ML estimates for materials that may not exist

When the cubic Mg₆Pb₂PN (110) surface (Fm3̄m) is calculated with ML-r2SCAN meta-GGA, the work function is 3.66 eV.
When As₄₄Sb₂₃Se₃₃ glass is calculated with an ML model of a learned potential, the density is 4.94 g/cm³.
We ran ML-r2SCAN+rVV10 on 46Al₂O₃·23.4SnO₂·21.9HfO₂·8.8ZrO₂ glass (remark: a learned potential made the glass) and found that its formation energy is -3.05 eV/atom.
We ran ML-r2SCAN+rVV10 with HSE06 band edges on Na(110) deposited on YVO₄(110) (zircon structure) and found that its electron barrier is 0.13 eV.
We ran ML-r2SCAN with HSE06 band edges on a F-on-O substitution (F_O) in rhombohedral AgRhO₂ (R3̄m) (at the defect's most favorable μ limit) (remark: further charges may be stable) and found that its formation energy with Fermi level in mid gap is 1.51 eV.
When TaNi₃ in contact with CdZnTe₂(001) is calculated with ML-r2SCAN with HSE06 band edges (remark: this method failed a lab check), the electron barrier is 0.87 eV.
We ran ML-r2SCAN meta-GGA on V₃Pd in contact with Si(111) and found that its interface energy is -0.21 J/m².
We ran ML-HSE06 hybrid DFT on hexagonal Rb₂Zn₂AsP (P6̄m2) and found that its estimated band gap is 1.22 eV.